# ML estimates for possibly hypothetical materials (not first-principles results)

Crystal, Symmetry, Case, Method, Remark, Result
Co2Si3P, Pn-3m, -, ML-r²SCAN, -, formation enthalpy -0.33 eV per atom
La2Au6Sn, P-3m1, -, ML-r²SCAN, -, plasma energy 4.11 eV
"Si-Mg-O-N glass (cation ratio Si:Mg = 70:30, N/(N+O) = 0.17)", -, -, ML-r2SCAN with HSE06's shift, a learned potential made the glass; this method failed a lab check, estimated Tauc optical gap 5.72 eV
Ag2HgSiSe3S, Cm, -, ML-HSE06+D3, -, estimated energy band gap 1.19 eV
"Ga–As–Te glass (29 at.% Ga, 16 at.% As and 55 at.% Te)", -, -, ML-HSE06, a learned potential made the glass, estimated band gap excluding tail states 1.56 eV
"Si-Y-O-N glass (cation ratio Si:Y = 81:19, N/(N+O) = 0.15)", -, -, ML-r2SCAN+rVV10, a learned potential made the glass, mass density (ρ) 3.01 g/cm^3
LiSrAs (lithium strontium arsenide), "P-6m2, #187", As vacancy (V_As), ML-r2SCAN+rVV10 with HSE06 band edges, further charges may be stable, ε(0/+) − Ev 1.43 eV
CsBaPS4, "Pnma, #62", (101)-oriented surface, ML-r2SCAN+rVV10, -, ionisation energy 4.68 eV
HfMn4P2 (hafnium manganese phosphide), "P42/mnm, #136", (110)-oriented surface, ML-r²SCAN, -, surface formation energy 1.74 J/m²
AlSiTaOx glass (Al:Si:Ta = 62:23:15), -, -, an ML model of a learned potential, -, mass density (ρ) 3.62 g/cm^3
La-Y compound La3Y, "Fm-3m, #225", (100)-oriented surface, ML-r²SCAN, -, surface formation energy 0.77 J/m²
Bi2Se3O12, Cc, "(010) surface, from the bulk band edges", ML-r²SCAN, -, ionisation energy 8.56 eV
Zn2Mo3O8, R-3m, -, ML-r²SCAN, -, shear elastic modulus 64 GPa
single-layer WSe2/Ru(11-20) interface, -, -, ML-r2SCAN+rVV10 with HSE06 band edges, this method failed a lab check, n-type Schottky barrier 0.87 eV
Gd5Pt6, Cmmm, -, ML-r²SCAN, -, plasma energy 3.53 eV
"Hg0.4375Cd0.5625S0.6875Se0.3125/MgS0.4375Se0.5625 heterojunction, coherently strained to (110)-oriented GaSb", -, -, ML-HSE06+SOC, this method failed a lab check, valence band lineup (Hg0.4375Cd0.5625S0.6875Se0.3125 measured from MgS0.4375Se0.5625) 0.76 eV
CoBr3 (cobalt tribromide), "C222, #21", -, ML-r2SCAN+U, -, formation enthalpy -0.40 eV per atom
R-3m GeSb2Te4(0001) on R-3m B13C2(0001), -, -, ML-r2SCAN+rVV10, this method failed a lab check, work per unit area to separate the interface into two free surfaces 1.39 J/m²
Na3TlCr4Se2O6, "R-3m, #166", -, ML-r²SCAN, -, estimated energy band gap 0.41 eV
"BaZrO3/Ba0.5Ca0.5Zr0.25Hf0.75O3 heterojunction, coherently strained to (001)-oriented SrHf0.75Ti0.25O3", -, -, an ML model of a dielectric-dependent hybrid+SOC, this method failed a lab check, conduction band lineup (Ba0.5Ca0.5Zr0.25Hf0.75O3 measured from BaZrO3) 0.59 eV
Pbcn MgTe2O5(110) on P4/nmm SnO(001), -, -, ML-r2SCAN+rVV10 with HSE06 band edges, -, valence band lineup (MgTe2O5 measured from SnO) -1.49 eV
Cs2Hg3Cl8·H2O, "Cm, #8", -, ML-r2SCAN and r2SCAN+rVV10, -, static relative permittivity 8.4
"IrW/amorphous HfO2 interface, with 7 interfacial O atoms per nm²", -, -, ML-r²SCAN, a learned potential made the glass, unrelaxed work of separation 2.62 J/m²
Zr2Zn5As4 (zirconium zinc arsenide), "P-1, #2", -, ML-HSE06, -, estimated energy band gap 0.00 eV
Hf3Sb2AuO12, "Fm-3m, #225", -, ML-evGW0, -, estimated energy band gap 2.22 eV
single-layer InSe/NbN(100) interface, -, -, ML-r2SCAN+rVV10, -, unrelaxed work of separation W_sep 1.52 J/m²
Cs2AgCl3, Pnma, -, ML-r2SCAN+rVV10, -, electron effective mass 0.46 m_0
V-Pd compound VPd, "P4/nmm, #129", -, ML-r²SCAN, -, B0 175 GPa
Tl2CdSnSe2S2, "C2, #5", (100)-oriented surface, ML-RPBE, -, adsorption energy of atomic hydrogen at the GGA-RPBE level 1.13 eV
Al (aluminium), -, dilute Pd dopant, ML-r²SCAN, -, enthalpy of solution from the pure element -1.48 eV
cubic Pd3Sn(110)/orthorhombic InOF(100), -, -, ML-r2SCAN+rVV10 with HSE06 band edges, this method failed a lab check, n-type Schottky barrier 0.08 eV
Ba3Cd3PdPt2, Cm, -, ML-PBEsol, -, electrical resistivity at 300 K 39.5 μΩ-cm